Please note that all values here are machine-learned estimates of the indicated method's results, not actual calculations or measurements. Some random noise has been added.

We consider Bi(0001) on molybdenum disilicide-type MoSi2(110) with 2.4e14 Cl atoms per square centimetre trapped beneath the film (remark: not checked against measurements), for which the ML-r2SCAN work of separation (relaxed separated slabs minus the joined interface, per unit area, with the impurity on its preferred side) is 0.2 J/m².
Our ML-r2SCAN estimate of the interfacial segregation energy (energy at the preferred interface site, taking the semiconductor interior as zero) for Mg occupying one Ge site placed at the Hf5Ge3 (Mn5Si3 type)-on-Ge(111) interface (remark: an idealized interface) is -1.2 eV.
For Mo(110) deposited over H at a coverage of 0.95 ML on rhombohedral perovskite-type LaAlO3(10-10) (remark: not checked against measurements), ML-r2SCAN gives the work of separation (relaxed, with the impurity staying on whichever surface gives the lower energy) as 0.8 J/m2.
For reference, the ML-r2SCAN segregation energy (energy change on moving the dopant from inside the semiconductor to its most stable interface site) for the B-on-Si substitution located at the SiGe(001)/NbIr boundary (remark: an idealized interface) is -0.81 eV.
The ML-HSE06 value of the neutral complex binding energy for the first-neighbour pair formed by vanadium at a site normally held by Sc and Cl at an interstitial site in bixbyite Sc2O3 is about 5.2 eV.
Next is a film of Pt(111) on andalusite-type Al2SiO5(101) with a sheet density of 1.3e15 S atoms per cm² at the interface (remark: not checked against measurements), where ML-r2SCAN puts the interfacial work of separation at 0.02 J/m2.
The short answer is that the ML-HSE06 complex binding energy (sum of the two neutral formation energies minus that of the neutral pair) for a defect pair in ZrO2 (P21/c) with the O monovacancy next to Ag substituting for Zr is about 6.12 eV.
For an extra C atom between lattice sites placed at the SrSi (relaxed from COD 1538529)-on-SiGe(110) interface (remark: an idealized interface), ML-r2SCAN gives the bulk-to-interface transfer energy (dopant energy at the best interface site minus that in the semiconductor) as about -2.1 eV.
If you need the segregation energy for one Hf atom in an interstitial position at the interface between CuS2 and Si(110) (remark: an idealized interface), ML-r2SCAN gives -5.5 eV.
